Estimates for ideal, clean interfaces

1. Pm-3m YZn(111) on Fm-3m SrO(100): ML-estimated r2SCAN+rVV10 (remark: this method failed a lab check: work of separation) ideal work of separation 1.1 J/m2
2. cubic YAg(110)/orthorhombic NiB(110) interface: ML-estimated r2SCAN+rVV10 ideal work of separation 3.46 J/m2
3. rhombohedral Bi(01-12)/hexagonal Zr(10-10) interface: ML-estimated r2SCAN+rVV10 ideal work of separation 2.54 J/m2
4. Mo(110) on top of ZrO2(111) (baddeleyite type): ML-estimated r2SCAN+rVV10 (remark: this method failed a lab check: a work of adhesion's change between two substrates) ideal work of separation 1.8 J/m2
5. monoclinic MoTe2(001)/orthorhombic CoB(001) interface: ML-estimated r2SCAN+rVV10 ideal work of separation 1.11 J/m2
6. W(110) (Im-3m)/tetragonal MgSb2O6(001) interface: ML-estimated r2SCAN+rVV10 (remark: this method failed a lab check: work of separation) ideal work of separation 4.31 J/m2
7. cubic Pt(111)/tetragonal Ta2Si(112) interface: ML-estimated r2SCAN+rVV10 ideal work of separation 5.11 J/m2
8. hexagonal WN(10-10)/tetragonal ZnAl2Se4(100) interface: ML-estimated r2SCAN+rVV10 (remark: this method failed a lab check: work of separation) ideal work of separation 0.26 J/m2
9. monoclinic As2Te3(100)/tetragonal BaHfN2(001) interface: ML-estimated r2SCAN+rVV10 ideal work of separation 0.52 J/m2
10. orthorhombic GeF2(011)/cubic BaS(100) interface: ML-estimated r2SCAN+rVV10 ideal work of separation 0.75 J/m2
11. hexagonal Ti(0001)/monoclinic Pt3Si(10-1) interface: ML-estimated r2SCAN+rVV10 ideal work of separation 5.1 J/m2
12. Nb(110) on top of B-terminated aluminium diboride-structured ScB2(11−21): ML-estimated r2SCAN+rVV10 (remark: this method has passed no lab check, and failed one on pairs that react) ideal work of separation 4.94 J/m2
13. orthorhombic FeAl6(100)/hexagonal MoSe2(0001) interface: ML-estimated r2SCAN+rVV10 (remark: this method failed a lab check: work of separation) ideal work of separation 0.57 J/m2
14. rhombohedral RbLuSe2(10-14)/cubic NaI(110) interface: ML-estimated r2SCAN+rVV10 ideal work of separation 0.3 J/m2
15. cubic BaSnO3(110)/orthorhombic BiInO3(010) interface: ML-estimated r2SCAN+rVV10 ideal work of separation 2.55 J/m2
16. cubic VIr3(110)/orthorhombic NiSb2(101) interface: ML-estimated r2SCAN+rVV10 ideal work of separation 2.99 J/m2
17. cubic Na(110)/orthorhombic FeB(110) interface: ML-estimated r2SCAN+rVV10 ideal work of separation 1.29 J/m2
18. rhombohedral PtTe(0001)/rhombohedral InSe(0001) interface: ML-estimated r2SCAN+rVV10 (remark: this method failed a lab check: work of separation) ideal work of separation 0.36 J/m2
19. Pnma Ni2Si(100) on Pmc21 AlGaN2(010) [wurtzite (10-10)]: ML-estimated r2SCAN+rVV10 (remark: this method failed a lab check: work of separation) ideal work of separation 2.66 J/m2
20. Co(0001) on OsO2(101) (rutile structure): ML-estimated r2SCAN+rVV10 (remark: this method has passed no lab check, and failed one on pairs that react) ideal work of separation 2.96 J/m2
21. hexagonal YSi2(10-10)/tetragonal SrO2(001) interface: ML-estimated r2SCAN+rVV10 (remark: this method failed a lab check: work of separation) ideal work of separation 2.73 J/m2
22. orthorhombic Zn2SnO4(101) [spinel (111)]/orthorhombic LaYO3(110) interface: ML-estimated r2SCAN+rVV10 ideal work of separation 1.96 J/m2
23. cubic BaO(100)/orthorhombic BaMgF4(010) interface: ML-estimated r2SCAN+rVV10 ideal work of separation 0.42 J/m2
24. CuZn(110) on top of rutile-structured SnO2(100): ML-estimated r2SCAN+rVV10 (remark: this method failed a lab check: a work of adhesion's change between two substrates) ideal work of separation 1.22 J/m2
25. Im-3m Cs(100) on I4/m Ti4O5(100): ML-estimated r2SCAN+rVV10 ideal work of separation 0.75 J/m2
26. tetragonal TaBO4(110)/cubic Ge(111) interface: ML-estimated r2SCAN+rVV10 ideal work of separation 0.64 J/m2
27. orthorhombic Ag2O3(010)/rhombohedral MgB9N(10-11) interface: ML-estimated r2SCAN+rVV10 ideal work of separation 6.74 J/m2
28. hexagonal NbSe2(0001)/trigonal Li2CeP2(0001) interface: ML-estimated r2SCAN+rVV10 (remark: this method failed a lab check: work of separation) ideal work of separation 0.6 J/m2
29. monoclinic Nb2Se(100)/tetragonal NbRu(101) interface: ML-estimated r2SCAN+rVV10 ideal work of separation 2.95 J/m2
30. cubic FeCo(110)/tetragonal TaNi2(110) interface: ML-estimated r2SCAN+rVV10 ideal work of separation 4.67 J/m2
31. cubic Fe(100)/tetragonal Mo2B(211) interface: ML-estimated r2SCAN+rVV10 ideal work of separation 4.46 J/m2
32. hexagonal MgB2(0001)/orthorhombic FeB(110) interface: ML-estimated r2SCAN+rVV10 ideal work of separation 4.32 J/m2